Output of a DFT surrogate for possibly hypothetical materials:

When a film of amorphous Mg0.7Ga0.3O1.15 on Si is calculated with ML-r2SCAN with hybrid band edges (remark: a learned potential made the glass; this method failed a lab check), the electron barrier is 0.64 eV.

We ran ML-r2SCAN with hybrid band edges on a film of amorphous Ta0.7Hf0.3O2.35 on 1L-MoS2 (remark: a learned potential made the glass; this method failed a lab check) and found that its electron barrier is 1.38 eV.

When amorphous Ho0.9Ca0.1O1.45 on 4H-SiC is calculated with ML-r2SCAN with hybrid band edges (remark: a learned potential made the glass; this method failed a lab check; 4f levels left out), the electron barrier is -0.27 eV.

When amorphous Hf0.9Al0.1O1.95 on GaN is calculated with ML-r2SCAN with hybrid band edges (remark: a learned potential made the glass; this method failed a lab check), the electron barrier is 1.96 eV.

We ran ML-r2SCAN with hybrid band edges on a film of amorphous AlGaO3 on 1L-WS2 (remark: a learned potential made the glass; this method failed a lab check) and found that its electron barrier is 0.57 eV.

When a film of amorphous Al0.5Si0.5O0.39N0.91 on GaN is calculated with ML-r2SCAN with hybrid band edges (remark: a learned potential made the glass; this method failed a lab check), the electron barrier is 2.14 eV.

When a film of amorphous Tm2O3 on 1L-MoTe2 is calculated with ML-r2SCAN with hybrid band edges (remark: a learned potential made the glass; this method failed a lab check; 4f levels left out), the electron barrier is 2.65 eV.

When amorphous Zr0.8Mg0.2O1.8 on InP is calculated with ML-r2SCAN with hybrid band edges (remark: a learned potential made the glass; this method failed a lab check), the electron barrier is 2.27 eV.

When a film of amorphous SnSrO3 on 4H-SiC is calculated with ML-r2SCAN with hybrid band edges (remark: a learned potential made the glass; this method failed a lab check), the electron barrier is -1.24 eV.

When amorphous Al0.6Si0.4O0.38N0.88 on Si is calculated with ML-r2SCAN with hybrid band edges (remark: a learned potential made the glass; this method failed a lab check), the electron barrier is 1.36 eV.

We ran ML-r2SCAN with hybrid band edges on a film of amorphous Sr0.6Ca0.4O on GaN (remark: a learned potential made the glass; this method failed a lab check) and found that its electron barrier is 1.02 eV.

When a film of amorphous Ge0.5Ta0.5Te1.37N0.59 on 4H-SiC is calculated with ML-r2SCAN with hybrid band edges (remark: a learned potential made the glass; this method failed a lab check), the electron barrier is 0.23 eV.

When amorphous Sc0.8Ca0.2O1.02N0.25 on monolayer MoS2 is calculated with ML-r2SCAN with hybrid band edges (remark: a learned potential made the glass; this method failed a lab check), the electron barrier is 2.75 eV.

When a film of amorphous Lu0.6Si0.4O1.7 on InGaP2 is calculated with ML-r2SCAN with hybrid band edges (remark: a learned potential made the glass; this method failed a lab check), the electron barrier is 2.50 eV.

We ran ML-r2SCAN with hybrid band edges on a film of amorphous Zr0.6Be0.4O1.6 on GaN (remark: a learned potential made the glass; this method failed a lab check) and found that its electron barrier is 1.66 eV.

When a film of amorphous La0.8P0.2O1.7 on Si is calculated with ML-r2SCAN with hybrid band edges (remark: a learned potential made the glass; this method failed a lab check), the electron barrier is 2.43 eV.

We ran ML-r2SCAN with hybrid band edges on a film of amorphous Sc0.9In0.1O1.5 on GaN (remark: a learned potential made the glass; this method failed a lab check) and found that its electron barrier is 1.20 eV.

When amorphous La0.6Al0.4O1.5 on monolayer MoS2 is calculated with ML-r2SCAN with hybrid band edges (remark: a learned potential made the glass; this method failed a lab check), the electron barrier is 3.54 eV.

We ran ML-r2SCAN with hybrid band edges on amorphous Si0.7B0.3O1.85 on 4H-SiC (remark: a learned potential made the glass; this method failed a lab check) and found that its electron barrier is 3.39 eV.

When a film of amorphous Y0.9La0.1O1.5 on 1L-MoS2 is calculated with ML-r2SCAN with hybrid band edges (remark: a learned potential made the glass; this method failed a lab check), the electron barrier is 3.48 eV.

We ran ML-r2SCAN with hybrid band edges on amorphous Ga0.9Be0.1O1.45 on 4H-SiC (remark: a learned potential made the glass; this method failed a lab check) and found that its electron barrier is -0.88 eV.

When amorphous Tm0.9Al0.1O1.5 on 4H-SiC is calculated with ML-r2SCAN with hybrid band edges (remark: a learned potential made the glass; this method failed a lab check; 4f levels left out), the electron barrier is 0.17 eV.

We ran ML-r2SCAN with hybrid band edges on a film of amorphous Dy0.6Ga0.4O1.5 on InAlAs2 (remark: a learned potential made the glass; this method failed a lab check; 4f levels left out) and found that its electron barrier is 1.07 eV.

We ran ML-r2SCAN with hybrid band edges on a film of amorphous Tm0.6Si0.4O1.7 on InAlAs2 (remark: a learned potential made the glass; this method failed a lab check; 4f levels left out) and found that its electron barrier is 2.29 eV.